Estimates for ideal, clean interfaces

compound, method, remark, work of separation [J/m²]
Ni (100)/Mo2N (101), surrogate r2SCAN+rVV10, -, 4.8
Cu2ZnGeSe4 (001)/CaO (100), surrogate r2SCAN+rVV10, -, 0.8
Ti (0001)/TiSi2 (021) (Cmcm), surrogate r2SCAN+rVV10, -, 4.2
Zr (10-11)/CaMgC2O6 (21-34), surrogate r2SCAN+rVV10, this method failed a lab check: work of separation, 1.2